Neural-network predictions for known or invented materials

Within ML-r²SCAN+rVV10 with HSE06 band edges, HgCdTe2(100) [zincblende (110)]/LiBr(110) is found to have a valence band offset ΔE_v (positive if lower in LiBr) of 2.21 eV. Within ML-r²SCAN+rVV10 with HSE06 band edges, R-3c IrF3(10-11) on R-3c NaNO3(10-14) is found to have a valence band offset ΔE_v (positive if lower in NaNO3) of 2.22 eV. Within ML-r²SCAN+rVV10 with HSE06 band edges, Cu3AsS4(010)/Ba3As2O8(0001) is found to have a valence band offset ΔE_v (positive if lower in Ba3As2O8) of 0.81 eV. P-3m1 SnS2(0001) on I41/a SrMoO4(112) was studied in ML-r²SCAN+rVV10 with HSE06 band edges, where its valence band offset ΔE_v (positive if lower in SrMoO4) equals 0.89 eV. Pnma Sb2S3(100) on P63/mmc CaIn2P2(0001) was studied in ML-r²SCAN+rVV10 with HSE06 band edges, where its valence band offset ΔE_v (positive if lower in CaIn2P2) equals -1.17 eV. GeSb2Te4(0001)/SnSe(100) [Pnma] was studied in ML-r²SCAN+rVV10 with HSE06 band edges, where its valence band offset ΔE_v (positive if lower in SnSe) equals 0.07 eV. Within ML-r²SCAN+rVV10 with HSE06 band edges, rhombohedral Al2O3(01-12)/ThOTe(001) is found to have a valence band offset ΔE_v (positive if lower in ThOTe) of -2.51 eV. Within ML-r²SCAN+rVV10 with HSE06 band edges, Fm-3m ScN(100) on Im-3 IrP3(100) is found to have a valence band offset ΔE_v (positive if lower in IrP3) of -0.89 eV. Within ML-r²SCAN+rVV10 with HSE06 band edges, ZnIn2Se4(100)/TiO2(112) [I4_1/amd] is found to have a valence band offset ΔE_v (positive if lower in TiO2) of 2.15 eV. BaHCl(001)/cubic CdSe(110) was studied in ML-r²SCAN+rVV10 with HSE06 band edges, where its valence band offset ΔE_v (positive if lower in CdSe) equals -0.64 eV. YNiSb(100)/NaLuS2(0001) was studied in ML-r²SCAN+rVV10 with HSE06 band edges, where its valence band offset ΔE_v (positive if lower in NaLuS2) equals 2.62 eV. Within ML-r²SCAN+rVV10 with HSE06 band edges, HfGeO4(112)/Si(111) is found to have a valence band offset ΔE_v (positive if lower in Si) of -3.75 eV. AlInAs2(112) [zincblende (110)]/UO3(100) was studied in ML-r²SCAN+rVV10 with HSE06 band edges, where its valence band offset ΔE_v (positive if lower in UO3) equals 1.85 eV. Within ML-r²SCAN+rVV10 with HSE06 band edges, RbAlF4(100)/CaWO4(112) is found to have a valence band offset ΔE_v (positive if lower in CaWO4) of -1.96 eV. AlN(10-10)/LaGaO3(110) was studied in ML-r²SCAN+rVV10 with HSE06 band edges, where its valence band offset ΔE_v (positive if lower in LaGaO3) equals 1.33 eV. Pnma PbCl2(001) on R3c LiTaO3(11-20) was studied in ML-r²SCAN+rVV10 with HSE06 band edges, where its valence band offset ΔE_v (positive if lower in LiTaO3) equals 0.85 eV.